Neural-network predictions for possibly hypothetical materials (not simulated directly).

NiTi electrode on amorphous HfSiO4, interfacial oxygen 2 nm⁻²
functional: ML-DFT-r2SCAN
remark: a learned potential made the glass
rigid work of separation: 2.4 J/m²